Estimates, from a fitted model

Table. ML-estimated melting point [K].
Pb3Ni: 720
BaPNO4: 1154
IrAgCo: 1456
RbPdCl3: 699
SnTlRb3I10: 642
Hg2EuGeSe4S: 1025
BCo5: 1451
NiS3Os: 1290
FeHo4Sb12: 1298
monoclinic LaBr3O9 (Cc, #9): 718
Ir6Ca: 2304
orthorhombic SnCdRb2S4 (Pmn21, #31): 1120
Os2Ga10Eu: 1220
Co4Al3: 1535
CuTiO3: 1680
Rh6Ru6Mo2Ga15: 1527
Sc2SiBr2: 1358
CoZrGe: 1867
PtCo2: 1757
V2Cu3S8: 974
Ni2InPN4: 1579
Ca0.52Sr0.48F2: 1547
Zn2Nb3Cl19: 485
Bi5Hf2: 1134
TbSeO4F: 1242
Na2Y: 635
NiSiCo2: 1505
LiMg2: 749
Rh3Zn3Li: 1280
CoClF: 993
orthorhombic MgSiAg2Se4 (Pmn21, #31): 1125
Rh3Fe2O2: 1508